ML-RPBE predicts that LuIr$_{4}$Ge$_{4}$ (100) (P4$_{2}$/n) has an adsorption energy of OH by RPBE of -0.9 eV.
an ML model of the study of adsorption in HSE06 (starting from r2SCAN's structures) gives the (0001) surface of Ni3InCS2 (R-3m) an adsorption energy of H by HSE06 of -0.1 eV.